Every entry in this file is a machine-learned estimate of what the listed functional would return, not a calculated or measured result. Some random noise has been added.

The surrogate hybrid DFT (HSE06) number for the association energy (> 0 is attractive) for neutral pair from neutral constituents of the W(Al)-Al(i) complex in rhombohedral AlLaO3 (R-3c) is about -0.2 eV.
What does surrogate hybrid DFT (HSE06) give for the sequential binding energy (energy with which the preformed neutral cluster holds one further neutral interstitial) of Ge containing a single Pt interstitial attached to the vacancy-dopant cluster Be3V? 3.8 eV.
Modelling YOF (0001) coated with Bi (0001), with 3.6 atoms of Cl per square nanometre at the boundary (remark: this method failed a lab check: a work of adhesion's change between two substrates) with surrogate r²SCAN+rVV10, one finds that the relaxed adhesion energy (work per area to split the interface, minimized over which surface keeps the impurity) is about 0.36 J/m^2.
The dopant segregation energy (positive if the dopant prefers the semiconductor interior to every interface site) that surrogate DFT (r2SCAN) assigns to a single Mo interstitial at the interface that Ge (001) forms with Gd$_{3}$Si$_{5}$ (remark: an idealized interface) is -3.7 eV.
